Task: estimate the ML-r2SCAN result for zinc hexafluorozirconate (ZnZrF₆) in R3̄.
Answer: hole effective mass mp* 3.0 mₑ

Q: What does ML-r2SCAN give for La₄Sc₆Al₃Ga₂Cu₁₅O₃₀ in P6₃22 (at 300 K)?
A: The isotope-pure lattice thermal conductivity (LTC) is 4 W/mK.

Task: estimate the ML-r2SCAN result for CuGaTeS(0 1 0) surface in Cc.
Answer: ionization potential (IP) 5.2 eV

Task: estimate the ML-r2SCAN on a learned potential's paths result for Ca diffusion via vacancies in Ca₂PdZrO₆ in P2₁/c (ion charge: 2, path: the easiest).
Answer: diffusion energy barrier 2.7 eV

Task: estimate the ML-r2SCAN+rVV10 with HSE06 band edges result for Ta₂GaC (0001) on PbBr₂ (001) (remark: this method failed a lab check).
Answer: n-type Schottky barrier 0.7 eV

Q: What does ML-r2SCAN+rVV10 give for La₁₇Bi₃Se₆N₁₀ in C2?
A: The modulus of rigidity (G) is 39 GPa.

Task: estimate the ML-r2SCAN result for scandium thiophosphate (ScPS₄) in P1̄ (at 300 K).
Answer: isotope-pure lattice thermal conductivity (LTC) 3.2 W/mK

Q: What does ML-r2SCAN give for amorphous As88Ca12 oxide (remark: a learned potential made the glass)?
A: The static relative permittivity is 9.

Task: estimate the ML-r2SCAN with HSE06 band edges result for ScGa3 on AlAs(110) (remark: this method failed a lab check).
Answer: n-type Schottky barrier 0.8 eV

Q: What does ML-r2SCAN give for NaIr₃O₄(0 0 1) surface in P2?
A: The r²SCAN adsorption energy of H is -0.6 eV.

Q: What does ML-r2SCAN+D4 give for the (3 0 2) surface plane of yttrium oxychloride (YOCl) in P2₁3?
A: The ionization potential (IP) is 6.7 eV.

Q: What does ML-r2SCAN+rVV10 with HSE06 band edges give for Pt₂Si₃ (0001) on cubic ZnS (110), lattice match 3 (remark: this method failed a lab check)?
A: The n-type Schottky barrier is 1.5 eV.